Surrogate-model predictions

Crystal & Theory & Remark & Interface separation energy [J/m2] \\
\hline
hexagonal CaIn$_{2}$P$_{2}$ (0001) covered by tetragonal InGaSb$_{2}$ (100) [zincblende (110)] & ML-r²SCAN+rVV10 & - & 1.3 \\
orthorhombic BaPd (010) covered by TaN (11$\bar{2}$0) (P$\bar{6}$2m) & ML-r²SCAN+rVV10 & - & 1.6 \\
cubic PtP$_{2}$ (110) covered by orthorhombic CaZrO$_{3}$ (001) & ML-r²SCAN+rVV10 & - & 1.4 \\
C15 YRh$_{2}$ (111) covered by cubic YMg (100) & ML-r²SCAN+rVV10 & - & 3.1 \\
I4/mmm Y2BiO2(001) on Pmmn Ag3Sn(100) & ML-r²SCAN+rVV10 & - & 2.1 \\
rhombohedral Ti$_{8}$C$_{5}$ (0001) covered by cubic Mo$_{3}$Ge (111) & ML-r²SCAN+rVV10 & - & 4.4 \\
P-3m1 Sc2C(10-10) on Fm-3m NdTe(100) & ML-r²SCAN+rVV10 & - & 1.3 \\
rhombohedral Ba$_{3}$As$_{2}$O$_{8}$ (0001) covered by rhombohedral Sb (0001) & ML-r²SCAN+rVV10 & this method failed a lab check: work of separation & 0.2 \\
trigonal TiTe$_{2}$ (0001) covered by trigonal PtSe$_{2}$ (0001) & ML-r²SCAN+rVV10 & - & 0.4 \\
tetragonal Hf$_{2}$Si (101) covered by orthorhombic Y$_{3}$Ge$_{5}$ (010) & ML-r²SCAN+rVV10 & - & 2.8 \\
Fd-3m LuRh2(110) on Fm-3m Rh(111) & ML-r²SCAN+rVV10 & - & 4 \\
cubic TiC (100) covered by WC-type MoP (0001) & ML-r²SCAN+rVV10 & - & 4.2 \\